Predictions of a model fitted to DFT for known or invented materials (not calculations):

Calculations on Sr on Ag's site in CsAg5Te3 [P42/mnm] with ML-DD-RSH-CAM (remark: further charges may be stable) yield a transition level above valence band (+1/0) of 0.6 eV. With ML-r²SCAN+rVV10, we obtain for monolayer antimonene in contact with Ir(111) a unrelaxed work of separation of 1.9 J/m². With ML-DFT (r2SCAN), we obtain for MgB2 [P321] a bulk modulus of 148 GPa. With ML-r²SCAN and PBEsol+U, we obtain for Ni3BIO8 [R-3m, no. 166] an electronic permittivity of 4.7. Calculations on the (1 0 -1) surface of Ba12Ta4Si9W2O46 [Pc, no. 7] with ML-RPBE yield an adsorption energy of O by RPBE of 2.4 eV. Calculations on InGa [C2/m] with ML-DFT-PBEsol yield a phonon-limited resistivity at 300 K of 11 μΩ cm. Calculations on the (10-10) surface of MoB3As5 [P3m1, no. 156] (from the bulk band edges) with ML-hybrid DFT (HSE06) yield an ionization energy of 4.9 eV. Calculations on Nb3Rh/GaN(10-10) with ML-r²SCAN with HSE06 band edges (remark: this method failed a lab check) yield an electron barrier of 0.8 eV. Calculations on GaScAlOxNy glass (Ga:Sc:Al = 66:25:9, O:N = 85:15) with an ML model of a learned potential yield a density of 4.1 g/cm³. Calculations on the (0 1 0) surface of Ba(IO3)2 [P2_1/c, no. 14] with ML-r²SCAN+rVV10 yield a surface energy of 0.5 J/m2. With ML-hybrid DFT (HSE06), we obtain for a neutral O monovacancy in LiScZr15O31 [P1, no. 1] (O-rich growth conditions) a formation energy of 5.6 eV. Calculations on K3LiPdO4 [C2/c] with ML-DFT (r2SCAN) yield a hole mass of 10 m_e.